Rough figures, taken from calculations and perturbed at random.

If approximate r²SCAN+rVV10 is used for I4/mmm Ba2HfS4(001) on Pm-3m CsHgF3(100), the resulting W<sub>sep</sub> is about 1.49 J m⁻².
Approximate HSE06 binding energy E<sub>b</sub> (Mg<sub>Zn</sub><sup>0</sup> + Va<sub>Zn</sub><sup>-2</sup> → (Mg<sub>Zn</sub>–Va<sub>Zn</sub>)<sup>-2</sup>, > 0 is attractive) for the magnesium-vacancy pair (Mg<sub>Zn</sub>–Va<sub>Zn</sub>) in indium gallium zinc oxide (P2/m, #10, an ordered alloy): about 0.21 eV.
Next is substitutional Ge on the Si site at the GaP/Si(001) interface (1.69×10¹⁴ per cm²), where approximate r2SCAN puts the band offset shift (GaP − Si) at -0.02 eV.
The approximate r2SCAN result for the charge-state transition level (0/−1) referenced to the VBM of the scandium-carbon pair (Sc<sub>Si</sub>–C<sub>i</sub>) in 4H-carborundum (P6<sub>3</sub>mc, #186) is 1.8 eV.
The binding energy E<sub>b</sub> (neutral defects, > 0 is attractive) that approximate HSE06 assigns to the boron-germanium pair (B<sub>C</sub>–Ge<sub>C</sub>) in diamond (carbon) is 0.7 eV.
Applied to diffusion of the Al<sub>Ru</sub>-Va<sub>Ru</sub> complex in elemental ruthenium, approximate r2SCAN gives the binding energy of the solute-vacancy pair (positive when bound) as 0.2 eV.
Using approximate HSE06, we find that the binding energy E<sub>b</sub> (neutral defects, > 0 is attractive) for the phosphorus-vacancy pair (P<sub>C</sub>–Va<sub>C</sub>) in 4H-carborundum is 2.4 eV.
Question: For Nb3Rh on α-Ga2O3(11-20) (remark: this method failed its lab check), what is the n-SBH in approximate r²SCAN with HSE06 band edges? Answer: about 0.23 eV.
The metastable charge-state transition level (+3/+2) referenced to the VBM that approximate HSE06 assigns to a fluorine atom occupying a carbon lattice site (F<sub>C</sub>) in 4H-carborundum is 1.2 eV.
The approximate HSE06 migration barrier within the (0 0 1) plane for migration of the fluorine interstitial in zinc monoxide (q = -1) is about 0.9 eV.
